Surrogate-model predictions for possibly hypothetical materials (not simulated directly)

With ML-r²SCAN, we obtain for the titanium gallium telluride Ti$_{3}$GaTe [Cmcm, #63] a phonon-limited resistivity at 300 K of 57 μΩ cm.

With ML-r²SCAN+rVV10, we obtain for the (041) surface plane of copper indium telluride Cu$_{3}$In$_{2}$Te$_{6}$ [C2, #5] a surface energy of 0.46 J/m2.

With ML-r²SCAN+rVV10, we obtain for a trigonal Ta$_{2}$C (01-11)/orthorhombic W$_{2}$C (101) stack (remark: this method failed a lab check) a work of separation of 4.92 J/m².

Calculations on Rh$_{4}$Sn$_{5}$ intermetallic [Cmcm, #63] with ML-r²SCAN yield a formation energy of -0.45 eV/atom.

With ML-r²SCAN+D3, we obtain for amorphous Se$_{84}$Sb$_{16}$ (remark: a learned potential made the glass) a formation energy of 0.02 eV/atom.

With ML-r²SCAN with HSE06's shift, we obtain for amorphous Al48Y32Hf20 oxide (remark: a learned potential made the glass; this method failed a lab check) an estimated Tauc gap of 5.79 eV.

With ML-r²SCAN, we obtain for the (100) surface plane of NiRhGa intermetallic [C2/m, #12] a surface energy of 1.78 J/m2.

Calculations on an In$_{x}$Ga$_{1-x}$As (x = 0.3125)/ZnS$_{1-x}$Se$_{x}$ (x = 0.8125) heterostructure grown on In$_{0.375}$Ga$_{0.625}$As(001) with ML-HSE06 + spin-orbit coupling (remark: this method failed a lab check) yield an electron barrier from the first layer into the second of 0.52 eV.

Calculations on the iron cobalt boride FeCoB [Ima2, #46] with ML-r²SCAN yield a mean linear thermal expansion at 300 K of 9.2 ppm/K.

Calculations on Ni3Pd3Pt2 [P2/m] with ML-r²SCAN, quasi-harmonic to first order yield a mean linear thermal expansion at 300 K by r2SCAN of 11.8 10⁻⁶/K.

With ML-r²SCAN with HSE06 band edges, we obtain for a native O interstitial in lanthanum indium oxide LaInO$_{3}$ [Pnma, #62] (at the chemical potential limit most favorable to the defect) (remark: further charges may be stable) a formation energy with Fermi level in mid gap of 2.48 eV.

With ML-r²SCAN, we obtain for the (110) surface plane of copper aluminum hafnium sulfide CuAlHfS$_{4}$ [Imma, #74] a surface energy of 0.56 J/m2.